A machine-learned model estimated all of the following values to approximate the stated functional; they are not calculations or measurements. Some random noise has been added.

Within surrogate r²SCAN+rVV10, the impurity-modified work of separation for gold(001) on antifluorite-type lithium oxide (110) with fluorine at 5.7 atoms per nm² trapped beneath the film (remark: this method failed a lab check: a work of adhesion's change between two substrates) comes to 1.2 J m⁻².
With exchange and correlation described by surrogate r2SCAN, the interface segregation energy (referenced to the dopant inside the semiconductor, negative if the best interface site attracts it) for a single antimony atom replacing Si at the interface of silicon(001) with an overlayer of NbIr (remark: an idealized interface) is -1.4 eV.
We report the surrogate HSE06 association energy (energy released on pairing, with all species neutral) for a single niobium adatom and a single indium atom replacing W in adjacent positions in the ML tungsten disulfide lattice as 2.8 eV.
This section concerns the Re_{Al}-O_{i} associate in rhombohedral lanthanum aluminate (R-3c), whose complex binding energy (neutral defects, positive means attraction) in surrogate HSE06 is 2.07 eV.
Using surrogate r²SCAN+rVV10, we find that the work of separation (relaxed, with the impurity staying on whichever surface gives the lower energy) for the CuPd(110)/X1 oxyorthosilicate-type lanthanum oxyorthosilicate ($\bar{1}$01) junction incorporating hydrogen impurities at 1.2e15 cm⁻² (remark: this method failed a lab check: a work of adhesion's change between two substrates) is 0.93 J m⁻².
According to surrogate r2SCAN, the bulk-to-interface transfer energy (dopant energy at the best interface site minus that in the semiconductor) for the lanthanum/silicon(111) interface with interstitial scandium (remark: an idealized interface) equals -2.6 eV.
